{"compound": "CaFe2O4-type NaRh2O4 (100) surface", "method": "ML-DFT (r2SCAN)", "surface energy [J/m2]": 1.08}
{"compound": "Al2O3–crystalline Ti3Ta interface", "method": "ML-DFT (r2SCAN)", "remark": "a learned potential made the glass", "unrelaxed work of separation [J/m²]": 4.22}
{"compound": "Cs2NiC2", "space_group": "P-3m1", "method": "ML-hybrid DFT (HSE06)", "electronic permittivity": 5.37}
{"compound": "Cs4NiPtAs4", "space_group": "Amm2", "method": "ML-DFT (r2SCAN)", "bulk modulus [GPa]": 20.3}
{"compound": "Fe11Cu2N9", "space_group": "P6_3mc", "method": "ML-DFT (r2SCAN)", "plasma frequency [eV]": 1.22}
{"compound": "YV2Ru2", "space_group": "I4/mmm", "method": "ML-DFT (r2SCAN)", "bulk modulus [GPa]": 160}
{"compound": "Zn3P2 (001) surface", "space_group": "P2/m", "method": "ML-DFT (r2SCAN)", "ionization energy [eV]": 4.46}
{"compound": "Ni2Si(100)/NaN3(01-12) contact", "method": "ML-r2SCAN+rVV10 with HSE06 band edges", "remark": "this method failed a lab check", "electron barrier [eV]": 2.50}
{"compound": "Ba3SmCu3As7PdRu3", "space_group": "R3m", "method": "ML-DFT (r2SCAN)", "formation energy [eV/atom]": -0.76}
{"compound": "Sr2Mg10NiPt3", "space_group": "Immm", "method": "ML-DFT (r2SCAN)", "formation energy [eV/atom]": -0.45}
{"compound": "ZrSiS(001)/Mg2V2O7(001) contact", "method": "ML-r2SCAN+rVV10 with HSE06 band edges", "remark": "this method failed a lab check", "electron barrier [eV]": 0.50}
{"compound": "PtSe2 monolayer supported on HfTe2", "method": "ML-r2SCAN+rVV10", "unrelaxed work of separation [J/m²]": 0.25}
{"compound": "Ca10Si9Ag5Sb6Pt20", "space_group": "P2", "method": "ML-DFT (r2SCAN)", "plasma frequency [eV]": 2.65}
{"compound": "Ba6SnTa4O18", "space_group": "R-3m", "system": "O vacancy", "method": "ML-r2SCAN with HSE06 band edges", "remark": "further charges may be stable", "transition level above valence band (+1/0) [eV]": 4.01}
{"compound": "double perovskite La2NiRuO6", "system": "neutral O vacancy, under oxygen-rich conditions", "method": "ML-DFT (r2SCAN)", "formation energy [eV]": 4.36}
{"compound": "Y6Ge4SiTe", "space_group": "P21/m", "method": "ML-r2SCAN+rVV10", "bulk modulus [GPa]": 79}
{"compound": "Al2O3–Sb3Ti interface, interfacial oxygen 2 nm⁻²", "method": "ML-DFT (r2SCAN)", "remark": "a learned potential made the glass", "unrelaxed work of separation [J/m²]": 1.22}
{"compound": "FeSi(110) deposited on In2O3(110)", "method": "ML-r2SCAN+rVV10 with HSE06 band edges", "valence offset (film less substrate) [eV]": 2.38}
{"compound": "MgCN2", "space_group": "R-3m", "system": "calculated at 300 K", "method": "ML-DFT (r2SCAN)", "isotopically pure lattice thermal conductivity [W/(m K)]": 26.1}
{"compound": "HfN(110) (rock salt type)–Ga(010) interface", "method": "ML-r2SCAN+rVV10", "remark": "this method failed a lab check", "work of separation [J/m²]": 2.68}
{"compound": "glassy Ta–As–Te–Se (30 at.% Ta, 23 at.% As, 11 at.% Te and 36 at.% Se)", "method": "ML-r2SCAN+rVV10", "remark": "a learned potential made the glass", "formation energy [eV/atom]": -0.50}
{"compound": "KLaS2", "space_group": "R-3m", "method": "ML-r2SCAN and r2SCAN+rVV10", "static dielectric constant": 11.6}
{"compound": "PaIrS4 (011) surface", "space_group": "Cccm", "method": "ML-BEEF-vdW, on RPBE's structures", "adsorption energy of OH by BEEF-vdW [eV]": -0.09}
{"compound": "Zn0.625Mg0.375S0.125Se0.875/In0.25Al0.75P on GaAs(001)", "method": "ML-HSE06 with spin–orbit coupling", "remark": "this method failed a lab check", "electron barrier from the first layer into the second [eV]": -0.16}